Properties predicted by machine learning for possibly hypothetical materials

With ML-r2SCAN+rVV10, we obtain for a (010) slab of Rb₂BeI₄ (No. 11) a surface energy σ of 0.17 J/m².
Calculations on a (111) slab of K₂CuAsS₄ (No. 70) with ML-r2SCAN+rVV10 yield a surface energy σ of 0.25 J/m².
Calculations on a (11̄1) slab of Bi(N₃)₃ (No. 2) with ML-r2SCAN meta-GGA yield a surface energy σ of 0.17 J/m².
Calculations on a (211) slab of Ta₂Ge (No. 140) with ML-r2SCAN meta-GGA yield a surface energy σ of 2.15 J/m².
With ML-r2SCAN+D4, we obtain for a (101) slab of Fe₂CuSe₆ (No. 12) a surface energy σ of 0.34 J/m².
Calculations on the (11-1) surface of Sc2GeTe4 (C2/m) with ML-r2SCAN meta-GGA yield a surface energy σ of 0.25 J/m².
Calculations on a (101̄7) slab of CaMg(CO₃)₂ (No. 148) with ML-r2SCAN meta-GGA yield a surface energy σ of 0.68 J/m².
With ML-r2SCAN meta-GGA, we obtain for the (10-2) surface of BaCoAs2 (P21/m) a surface energy σ of 0.62 J/m².